Surrogate-model predictions

surrogate HSE06 gives a nearest-neighbor pair of substitutional La on the Hf sublattice and a F_O substitution in ferroelectric orthorhombic HfO2 (remark: shallow levels aren't counted) a +1/0 level relative to the VBM of 0.56 eV.

ML-HSE06 predicts that S on the O sublattice next to the O-on-Si substitution in zircon, ZrSiO4 (remark: shallow levels aren't counted) has a +3/+2 level relative to the VBM of 1.14 eV.

ML-estimated HSE06 predicts that a Zn_Si substitution beside Mg in place of one Si atom in α-quartz SiO2 (remark: shallow levels aren't counted) has a transition level above valence band (0/-1) of 2.31 eV.

estimated HSE06 predicts that the K_i defect and the H interstitial side by side in wurtzite GaN (P63mc) (remark: shallow levels aren't counted) has a ε(+2/0) − E_V of 2.3 eV.

surrogate HSE06 predicts that Lu on Hf's site next to interstitial Fe in HfZrO4 (Pc) (an ordered alloy) (remark: shallow levels aren't counted) has a transition level above valence band (+2/+1) of 2.03 eV.

ML-estimated HSE06 gives the C_Ga-Y_Ga complex in beta-Ga2O3 (remark: shallow levels aren't counted) a ε(+2/+1) referenced to the valence band edge of 0.48 eV.

surrogate HSE06 predicts that a nearest-neighbor pair of a Sr atom occupying a B site and Ca substituting for B in hexagonal BN (remark: shallow levels aren't counted) has a E(-1/-2) − E_VBM of 3.57 eV.

surrogate HSE06 predicts that C at an O site beside B replacing a Zr atom in monoclinic ZrO2 (remark: shallow levels aren't counted) has a +1/-3 level, VBM-referenced of 3.68 eV.

surrogate HSE06 gives C on Si's site next to interstitial C in β-Si3N4 (remark: shallow levels aren't counted) a ε(+1/0) above the valence band maximum of 1.99 eV.

estimated HSE06 gives the 1NN complex of an interstitial N atom with a single In atom replacing Ti in anatase (TiO2) (remark: shallow levels aren't counted) a (0/-1) level measured from the valence band maximum of 2.45 eV.

ML-predicted HSE06 gives S replacing a Se atom next to an extra, interstitial Fe atom in zinc-blende ZnSe (remark: shallow levels aren't counted) a transition level above valence band (+2/+1) of 0.48 eV.

ML-HSE06 gives substitutional Ga on the Al sublattice paired with an extra, interstitial H atom in wurtzite AlN (P63mc) (remark: shallow levels aren't counted) a +1/-1 ionization level above the VBM of 3.28 eV.

ML-estimated HSE06 predicts that an extra H atom between lattice sites paired with a single In atom replacing Si at nearest-neighbour distance in orthorhombic Si2N2O (remark: shallow levels aren't counted) has a thermodynamic charge transition level (+1/0) from the valence band of 0.11 eV.

ML-estimated HSE06 predicts that Ge substituting for Zn adjacent to one Sn atom in place of a host Zn atom in wurtzite ZnO (P63mc) (remark: shallow levels aren't counted) has a +4/+2 thermodynamic level (from VBM) of 1.4 eV.

ML-predicted HSE06 predicts that Ge substituting for Al with the Mn_Al substitutional defect as its nearest neighbour in zinc-blende AlAs (remark: shallow levels aren't counted) has a transition level above valence band (+1/0) of 0.59 eV.

ML-HSE06 gives Ga at a site normally held by Ge and Zn substituting for Ge side by side in hexagonal GeO2 (remark: shallow levels aren't counted) a -2/-3 thermodynamic level (from VBM) of 3.77 eV.

ML-predicted HSE06 predicts that a nearest-neighbor pair of substitutional La on the Ti sublattice and a Ga atom occupying a Ti site in tetragonal SrTiO3 (I4/mcm) (remark: shallow levels aren't counted) has an energy of the 0/-2 transition above the valence band top of 0.84 eV.

estimated HSE06 gives the nearest-neighbour pair of Li at an interstitial site and Li at an interstitial site in cubic GaSb (remark: shallow levels aren't counted) a thermodynamic charge transition level (+2/0) from the valence band of 0.66 eV.

estimated HSE06 predicts that C at a site normally held by Ge in the first coordination shell of one Te atom in place of a host Ge atom in diamond-cubic Ge (remark: shallow levels aren't counted) has a transition level above valence band (+2/+1) of 0.37 eV.

estimated HSE06 predicts that Ge on W's site next to interstitial Ni in bulk 2H-WSe2 (remark: shallow levels aren't counted) has a 0/-1 charge-state transition energy above the VBM of 0.41 eV.

ML-predicted HSE06 gives the nearest-neighbour pair of N on the O sublattice and the Mn interstitial in bixbyite Sc2O3 (remark: shallow levels aren't counted) a transition level for +6/+4 relative to the VBM of 0.65 eV.

ML-HSE06 predicts that the Sc_Ca-Y_Ca complex in fluorite CaF2 (remark: shallow levels aren't counted) has a transition level above valence band (+1/0) of 7.98 eV.

ML-predicted HSE06 gives a complex of gold in place of one silicon atom and a cobalt atom at an interstitial site in c-Si (remark: shallow levels aren't counted) a (+1/0) level measured from the valence band maximum of 0.3 eV.

ML-estimated HSE06 gives a hydrogen atom at an interstitial site beside a manganese atom occupying an indium site in bixbyite In2O3 (Ia-3) (remark: shallow levels aren't counted) a E(+3/+2) − E_VBM of 0.17 eV.